Surrogate-model predictions

With ML-predicted r²SCAN+rVV10, we obtain for tetragonal YSi2 (001) covered by body-centered tetragonal In (001) an interface separation energy of 1.3 J m⁻². Calculations on hexagonal Al5C3N (0001) covered by cubic Fe (100) with ML-predicted r²SCAN+rVV10 (remark: this method failed a lab check: work of separation) yield an interface separation energy of 2.65 J m⁻². Calculations on tetragonal Na2HgO2 (001) covered by rhombohedral SmSI (0001) with ML-predicted r²SCAN+rVV10 yield an interface separation energy of 0.23 J m⁻². With ML-predicted r²SCAN+rVV10, we obtain for La (111) deposited on spinel-type MgGa2O4 (001) (remark: this method failed a lab check: a work of adhesion's change between two substrates) a work of interfacial separation per unit area of 1.31 J m⁻². Calculations on hexagonal Mg (0001) covered by orthorhombic Zr2Se (010) with ML-predicted r²SCAN+rVV10 yield an interface separation energy of 1.61 J m⁻². Calculations on Pt (111) deposited on HfO2 (001) (tetragonal zirconia type) with ML-predicted r²SCAN+rVV10 (remark: this method failed a lab check: a work of adhesion's change between two substrates) yield a work of interfacial separation per unit area of 1.27 J m⁻². With ML-predicted r²SCAN+rVV10, we obtain for cubic K2PtCl6 (110) covered by cubic LaSn3 (110) (remark: this method failed a lab check: work of separation) an interface separation energy of 1.33 J m⁻². Calculations on tetragonal TiAl (110) covered by AlB2-type YbSi2 (11-21) with ML-predicted r²SCAN+rVV10 yield an interface separation energy of 2.73 J m⁻². Calculations on Cmcm HfGe2(021) on Pnma CaZrO3(100) with ML-predicted r²SCAN+rVV10 (remark: this method failed a lab check: work of separation) yield an interface separation energy of 0.83 J m⁻². Calculations on Pnma BaBr2(100) on R-3c AlF3(01-12) with ML-predicted r²SCAN+rVV10 yield an interface separation energy of 0.9 J m⁻². Calculations on CuZn (110) deposited on ZrO2 (−111) (baddeleyite type) with ML-predicted r²SCAN+rVV10 (remark: this method failed a lab check: a work of adhesion's change between two substrates) yield a work of interfacial separation per unit area of 0.84 J m⁻². Calculations on Ti (0001) deposited on monoclinic tungsten trioxide-type WO3 (001) with ML-predicted r²SCAN+rVV10 (remark: this method failed a lab check: a work of adhesion's change between two substrates) yield a work of interfacial separation per unit area of 3.78 J m⁻².